FeRu2Al8 [Immm] | ML-r²SCAN | net magnetization: 0.00 μ_B/atom